However they are worded, all statements below give machine-learned estimates of the named method's results, not calculations or measurements. Some random noise has been added.

At the surrogate HSE06 level, the binding energy Eb (> 0 is attractive) for neutral defects for Si on Zn's site next to interstitial Sc in ZnTe (F-43m) is about 0.9 eV.
With exchange and correlation described by surrogate HSE06, the association energy for neutral defects (positive if bound) for the F_O–As_O center in zircon (ZrSiO4) is about 3.65 eV.
Going by surrogate HSE06, the binding energy (positive if they attract) (between neutral defects) for Be on Si's site next to interstitial Cu in 3C-SiC (F-43m) should be about 2.8 eV.
Modelling a pair made of the ruthenium interstitial and vanadium at the gallium position in 3C-GaP with surrogate HSE06, one finds that the binding energy (positive if they attract) (between neutral defects) is 1.1 eV.
The surrogate HSE06 result for the binding energy of the complex for neutral pair from neutral constituents (positive means attraction) of Pt on Si's site next to interstitial Co in HfSiO4 (I41/amd) is 6.15 eV.
Based on surrogate HSE06, the E_bind for neutral pair from neutral constituents (energy released on pairing) for the titanium–carbon complex (Ti_i–C_i) in beta-Si3N4 is estimated at 4.04 eV.
For Pt on Zn's site next to S on O's site in wurtzite ZnO (P63mc), the association energy for neutral defects (> 0 is attractive) at the surrogate HSE06 level of theory is about 0.8 eV.
For Fe on Al's site next to interstitial F in zinc-blende AlAs (F-43m), surrogate HSE06 gives the binding energy (positive if they attract) (between neutral defects) as about 0.9 eV.
